Crystal & Space group & Method & Average phonon frequency [cm⁻¹] \\
\hline
BaNi(PO4)2 & P-3 & ML-r2SCAN+U & 481 \\